Rough figures, taken from calculations and perturbed at random.

With approximate r²SCAN, the impurity segregation energy (interface minus bulk Si0.5Ge0.5) for Al substituting for Ge or Si at the interface between Si0.5Ge0.5 and the Ge(001) substrate (0.78 x 10^14 cm^-2) (remark: the alloy is an ordered stand-in) is -0.2 eV.
For a system consisting of the thallium bromide (100) (Pm-3m)/NdSF(001) (P4/nmm) interface (remark: 4f levels left out), the approximate r2SCAN+rVV10 with HSE06 band edges CBO (film relative to the substrate) is 1.3 eV.
Applied to vacancy-mediated aluminum diffusion on the iridium sublattice in iridium (Ir), approximate r²SCAN gives the impurity-vacancy binding energy (positive for attraction) as about -0.05 eV.
Estimated impurity segregation energy (interface minus bulk GaN) for Fe incorporated on Al or Ga sites at the Al0.25Ga0.75N/GaN(0001) heterojunction interface (2.85 x 10^14 cm^-2) (approximate HSE06): 0.0 eV.
Next is P2/c ScNbO4(110) on F-43m InAs(110), where approximate r2SCAN+rVV10 with HSE06 band edges puts the CBO (film relative to the substrate) at 1.0 eV.
With approximate HSE06 with spin–orbit coupling, the change in electron Schottky barrier height for the Ga-doped a-Co0.50Si0.50/Si contact (sample 3, dopant on Si site 1 in plane 3, with 4 Si neighbors) (remark: the film changed) is 0.3 eV.
In the case of substitutional Sb on Ge site 7 (1 Ti, 2 Ge and 1 Si neighbors) in plane 2 of the amorphous Ti0.50(Si,Ge)0.50/Si0.5Ge0.5 contact (wide sample 9), the segregation energy ΔE_seg vs. bulk from approximate r2SCAN (VASP, relaxed) is -1.36 eV.
The value we adopt for the approximate r²SCAN vacancy formation energy E_f of vacancy-mediated zinc diffusion on the iridium sublattice in iridium (Ir) is 1.4 eV.
The approximate HSE06 value of the pair binding energy for La_{Zr}⁻ + La_{Zr}⁻ -> (La_{Zr}–La_{Zr})²⁻ (positive if bound) for La on Zr's site next to La on Zr's site in monoclinic ZrO2 (P21/c) is about -0.13 eV.
For interstitial calcium (Ca_{i}) diffusion in α-quartz germanium(IV) oxide (P3121, #152, doubly positive), we find the approximate r²SCAN E_mig along [0 0 1] to be 0.28 eV.
Our approximate HSE06 estimate of the metastable transition level ε(−/2−) measured down from the CBM for Sc on Zr's site next to interstitial H in monoclinic ZrO2 (P21/c) is about 1.93 eV.
